Q: What does ML-DFT (r2SCAN) give for the (10-10) surface plane of Ti6CuTe2 (space group P-62m)?
A: The ΔE_H* (r2SCAN) is -1.37 eV.

Task: estimate the ML-DFT (r2SCAN) result for amorphous silicon aluminum titanium oxynitride (Al/(Si+Al+Ti) = 0.11, Ti/(Si+Al+Ti) = 0.03, N/(N+O) = 0.3) (remark: a learned potential made the glass).
Answer: ΔE_form -2.29 eV per atom

Q: What does ML-DD-RSH-CAM give for Te vacancy in Ba7CdGe14Te36 (space group Fd-3m) (remark: further charges may be stable)?
A: The (1+/0) defect level above the top of the valence band is 0.52 eV.

Task: estimate the ML-DD-RSH-CAM result for H_i in GaPO4 (gallium orthophosphate) (space group P3121) (remark: further charges may be stable).
Answer: (1+/0) defect level above the top of the valence band 7.10 eV

Task: estimate the ML-DFT (r2SCAN) result for amorphous hafnium yttrium oxynitride (Y/(Hf+Y) = 0.36, N/(N+O) = 0.08) (remark: a learned potential made the glass).
Answer: zero-frequency dielectric constant 20.0

Task: estimate the ML-DFT-PBEsol result for Ti6P2C (space group C2/m).
Answer: bulk resistivity at room temperature 41.1 μΩ cm

Q: What does ML-PBEsol with spin–orbit coupling give for ScZr4C4 (space group P-31m)?
A: The bulk resistivity at room temperature is 26.4 μΩ cm.

Q: What does ML-DFT (r2SCAN) give for the (001) surface plane of NdBi2O4Br (space group P4/mmm) (from the bulk band edges) (remark: 4f levels left out)?
A: The ionization potential (IP) is 7.00 eV.

Task: estimate the ML-DFT (r2SCAN) result for a neutral Pd vacancy in LaGaPdRh2Au (space group I4/m) (Pd-rich).
Answer: formation energy 1.41 eV

Q: What does ML-hybrid DFT (HSE06) give for Ta on Mg's site in Mg3V2O8 (space group R-3m) (remark: further charges may be stable)?
A: The (1+/0) defect level above the top of the valence band is 3.95 eV.

Task: estimate the ML-DFT (r2SCAN) result for a dilute Si impurity in Sn (tin) (space group I41/amd).
Answer: solution energy E_sol (elemental solute reference) 0.95 eV

Task: estimate the ML-DFT (r2SCAN) result for a-In0.67Zn0.26Ge0.07O1.41 (remark: a learned potential made the glass).
Answer: zero-frequency dielectric constant 15.0

Q: What does ML-DFT (r2SCAN) give for the (11-20) surface plane of Ba3SiS5 (space group P63)?
A: The surface energy γ is 0.51 J m⁻².

Task: estimate the ML-r2SCAN+rVV10 with HSE06 band edges result for In vacancy in In2Bi4Te5Se10 (space group Cmc21) (in the growth that favours it most) (remark: further charges may be stable).
Answer: defect formation energy E^f for a mid-gap Fermi level 0.79 eV

Task: estimate the ML-DFT (r2SCAN) result for the (111) surface plane of NdZnPO (space group P4/nmm) (from the bulk band edges) (remark: 4f levels left out).
Answer: ionization potential (IP) 4.11 eV

Task: estimate the ML-HSE06 with spin–orbit coupling result for the SiGe (Ge fraction 0.03125)–AlGaAs (Al fraction 0.25) heterointerface, strained to In0.625Al0.375P (110) (remark: this method failed a lab check).
Answer: band offset VBM(Si0.96875Ge0.03125) − VBM(Al0.25Ga0.75As) 0.10 eV